Estimates from a network trained on simulations for real and hypothetical materials (not simulated directly):

a-Al0.77Zr0.18Si0.05O1.13N0.32 | ML-r2SCAN+rVV10 (remark: a learned potential made the glass) | per-atom formation energy -2.83 eV/atom
Ca3TeS2 (Immm), (103) surface, from the bulk band edges | ML-HSE06 | ionization energy 4.73 eV